Approximate values from a learned model for real and hypothetical materials.

Calculations on a-Si$_{22}$N$_{54}$H$_{24}$ (mass density 2.031 g cm⁻³) with ML-r2SCAN (remark: a learned potential made the glass) yield an ε$_s$ of 5.4. Calculations on a-Nb$_{0.91}$Si$_{0.09}$O$_{1.909}$N$_{0.364}$ with ML-r2SCAN (remark: a learned potential made the glass) yield an ε$_s$ of 24. Calculations on amorphous 77SiO$_2$·23WO$_3$ with ML-r2SCAN (remark: a learned potential made the glass) yield an ε$_s$ of 4.9. Calculations on amorphous 82.4ZnO·17.6Al$_2$O$_3$ with ML-r2SCAN (remark: a learned potential made the glass) yield an ε$_s$ of 11. Calculations on amorphous Al54Nb46 oxide with ML-r2SCAN (remark: a learned potential made the glass) yield an ε$_s$ of 14. With ML-r2SCAN, we obtain for a-Si$_{58}$H$_{42}$ (mass density 2.384 g cm⁻³) (remark: a learned potential made the glass) an ε$_s$ of 14. Calculations on amorphous 47ZnO·39SnO$_2$·14HfO$_2$ with ML-r2SCAN (remark: a learned potential made the glass) yield an ε$_s$ of 15. With ML-r2SCAN, we obtain for a-La$_{0.61}$Zr$_{0.39}$O$_{0.883}$N$_{0.541}$ (remark: a learned potential made the glass) an ε$_s$ of 27. Calculations on a-Ge$_{14}$Sb$_6$Se$_{80}$ with ML-r2SCAN (remark: a learned potential made the glass) yield an ε$_s$ of 10. Calculations on Si-Al-Zr-B-O-N glass (cation ratio Si:Al:Zr:B = 60:21:10:9, N/(N+O) = 0.57) with ML-r2SCAN (remark: a learned potential made the glass) yield an ε$_s$ of 9. With ML-r2SCAN, we obtain for a-Si$_{0.54}$B$_{0.46}$O$_{1.244}$N$_{0.351}$ (remark: a learned potential made the glass) an ε$_s$ of 4.2. With ML-r2SCAN, we obtain for a-Si$_{0.77}$Ba$_{0.19}$Sr$_{0.04}$O$_{0.498}$N$_{0.848}$ (remark: a learned potential made the glass) an ε$_s$ of 10. With ML-r2SCAN, we obtain for amorphous Sc50Si26Ti24 oxide (remark: a learned potential made the glass) an ε$_s$ of 15. With ML-r2SCAN, we obtain for amorphous Si96P4 oxide (remark: a learned potential made the glass) an ε$_s$ of 3.8. With ML-r2SCAN, we obtain for amorphous Zr49Hf19Ti18Bi14 oxide (remark: a learned potential made the glass) an ε$_s$ of 24. With ML-r2SCAN, we obtain for amorphous As30La29Te23Pb18 oxide (remark: a learned potential made the glass) an ε$_s$ of 16. Calculations on amorphous Hf41Ni29Al30 oxide with ML-r2SCAN (remark: a learned potential made the glass) yield an ε$_s$ of 15. Calculations on a-Hf$_{0.59}$Sr$_{0.21}$Al$_{0.2}$O$_{1.426}$N$_{0.176}$ with ML-r2SCAN (remark: a learned potential made the glass) yield an ε$_s$ of 16. Calculations on a-Cr$_{18}$Ge$_{40}$Te$_{25}$S$_{17}$ with ML-r2SCAN (remark: a learned potential made the glass) yield an ε$_s$ of 23. With ML-r2SCAN, we obtain for amorphous 42SiO$_2$·35ZnO·23TiO$_2$ (remark: a learned potential made the glass) an ε$_s$ of 10. With ML-r2SCAN, we obtain for amorphous Sb23Ag17Ge26Se34 (remark: a learned potential made the glass) an ε$_s$ of 28. With ML-r2SCAN, we obtain for amorphous 79TiO$_2$·12WO$_3$·9ZnO (remark: a learned potential made the glass) an ε$_s$ of 27. With ML-r2SCAN, we obtain for amorphous 53.5Ta$_2$O$_5$·42.5TiO$_2$·3.9Nb$_2$O$_5$ (remark: a learned potential made the glass) an ε$_s$ of 22. Calculations on amorphous Hf67Al28Ca5 oxide with ML-r2SCAN (remark: a learned potential made the glass) yield an ε$_s$ of 16. Calculations on a-Si$_{0.79}$Hf$_{0.15}$B$_{0.06}$O$_{0.826}$N$_{0.763}$ with ML-r2SCAN (remark: a learned potential made the glass) yield an ε$_s$ of 8. Calculations on a-Si$_{0.88}$Al$_{0.12}$O$_{1.77}$N$_{0.113}$ with ML-r2SCAN (remark: a learned potential made the glass) yield an ε$_s$ of 4.3. Calculations on amorphous 72.4Ta$_2$O$_5$·15.5SiO$_2$·12.1MgO with ML-r2SCAN (remark: a learned potential made the glass) yield an ε$_s$ of 16. With ML-r2SCAN, we obtain for amorphous Nb45Hf46P9 oxide (remark: a learned potential made the glass) an ε$_s$ of 17. Calculations on amorphous 66ZrO$_2$·18SrO·16SiO$_2$ with ML-r2SCAN (remark: a learned potential made the glass) yield an ε$_s$ of 17. With ML-r2SCAN, we obtain for amorphous Pd59Ni41 oxide (remark: a learned potential made the glass) an ε$_s$ of 15. Calculations on amorphous Si81Ta19 oxide with ML-r2SCAN (remark: a learned potential made the glass) yield an ε$_s$ of 5.3. Calculations on a-In$_{23}$Ge$_{26}$Te$_{51}$ with ML-r2SCAN (remark: a learned potential made the glass) yield an ε$_s$ of 27.